Machine-learning estimates, not calculations

[surrogate r2SCAN+rVV10] ScPd3 (111) [Pm-3m] on a SiGe (110) [F-43m] substrate (remark: this method failed a lab check: work of separation): work of separation W_sep = 2.9 J/m^2